Machine-learning estimates, not calculations

ordered Hf0.5Zr0.5O2 (Pc, no. 7), nearest-neighbor Zn_Hf–Ge_Hf pair, atomically ordered alloy / surrogate HSE06 / binding energy for Fermi level at the host's own trapped hole's level (energy released on pairing): 0.42 eV
θ-aluminium oxide, V_O-mediated Br_O diffusion, singly positive / surrogate HSE06 / migration barrier: 4.31 eV
InGaZnO4 (P2/m), La on Ga's site next to Te on O's site, an ordered alloy / ML-HSE06 / binding energy for (La_Ga-Te_O) (q = +4) from La_Ga (q = 0) + Te_O (q = +4) (energy released on pairing): 1.02 eV
hcp cobalt, V_Co-mediated K_Co diffusion / estimated r2SCAN / migration barrier: 1.52 eV
β-silicon nitride, S_i migration, doubly positive / ML-r2SCAN / migration barrier: 0.79 eV
monoclinic ZrO2 (P21/c), Be on Zr's site next to Ti on Zr's site / ML-predicted HSE06 (remark: shallow levels aren't counted) / triple acceptor level (-2/-3) above Ev: 4.17 eV
gallium(III) arsenide, nearest-neighbor V_Ga–La_Ga pair / surrogate HSE06 (remark: shallow levels aren't counted) / acceptor level (0/-1) above Ev: 0.26 eV
zinc telluride, nearest-neighbor Se_Te–As_Te pair / surrogate HSE06 / binding energy for EF at midgap (energy released on pairing): 0.1 eV